Estimated by a model fitted to DFT

rutile GeO2, diffusing As interstitials, q = -1 by surrogate r2SCAN → activation energy for migration 1.11 eV
SiC (P63mc), Lu migration by the vacancy mechanism, 4H, on C's site, paired with a vacancy of C, charge -2 by ML-HSE06 → migration enthalpy 4.38 eV
anatase TiO2, interstitial Ni atom [0] by ML-r2SCAN → migration barrier 0.65 eV
BeO (P63mc), +2 state of Hf on interstitial sites, wurtzite by ML-estimated HSE06 → diffusion barrier 1.92 eV